Approximate values: calculated results with some random noise added.

Property: conduction band step from ZnS0.25Te0.75 to Hg0.5625Zn0.4375Se0.6875Te0.3125; system: the interface of ZnTe0.75S0.25 with Hg0.5625Zn0.4375Se0.6875Te0.3125 on CdS0.5625Se0.4375(001); approximate HSE06+SOC value: about -1.41 eV.
Note that the approximate r2SCAN+rVV10 with HSE06 band edges valence band step from MoTe2 to BiTeI for MoTe2 on BiTeI (remark: unreliable, as it has next to no gap; this method failed a lab check: barrier for holes) is about -1.1 eV.
Approximate HSE06 association energy (neutral pair from neutral constituents, isolated defects minus complex) for the (P_Si + Si_N) complex in beta-Si3N4 (remark: P_Si–Si_N(0) can rearrange into a lower defect; P_Si–Si_N can rearrange into a lower defect): 5.44 eV.
Our approximate HSE06 estimate of the ε(2−/3−) − Ev for Ta on Hf's site next to a vacancy of O in HfZrO4 (Pc, an ordered alloy) is 4.96 eV.
Applied to O (interstitial) at the boundary between the GaAs layer and the underlying Ge(001) (0.78×10¹⁴/cm²) (remark: a nearly equal site gives another shift), approximate r2SCAN gives the energy of segregation to the interface from within GaAs as about -0.6 eV.
Method: approximate r2SCAN+rVV10 with HSE06 band edges; property: valence band step from SrN2O6 to InGaP2; structure: InGaP2 (001) [zincblende (100)] on top of SrN2O6 (100); value: 4.7 eV.
Evaluating the φBn for Pm-3m PdCu3(100) on P21/c TaON(100) (remark: this method failed a lab check: a barrier's change between two metals on one substrate) with approximate r2SCAN+rVV10 with HSE06 band edges gives 0.74 eV.
For a system consisting of O on C's site next to Sc on Si's site in 4H-SiC (P63mc), the approximate HSE06 association energy ((O_C–Sc_Si)× from O_C• + Sc_Si′, isolated defects minus complex) is 1.85 eV.
The approximate r2SCAN+rVV10 with HSE06 band edges prediction for the φBn of the Cu6Sn5 (100)/InGaP2 (100) [zincblende (110)] interface (remark: this method failed a lab check: a barrier's change between two metals on one substrate) is about 1.0 eV.
The approximate r2SCAN energy of segregation per defect for the Σ11(113) Ir GB co-doped with H at the small-volume substitutional site and P at interstitial position 1 is about -1.2 eV.
Using approximate r2SCAN, we find that the segregation energy at the most favorable site for Te in Co at 800 K is about -0.98 eV.
The approximate r2SCAN number for the lowest obtained energy ΔE_min at 3.73 Å defect spacing and charge +3, measured from the closest-pair configuration of the (B_Ga + V_N) complex in wurtzite GaN is 1.5 eV.
Our approximate HSE06 estimate of the association energy (neutral pair from neutral constituents, isolated defects minus complex) for the (Be_C + O_C) complex in cubic diamond (C) is 6.27 eV.
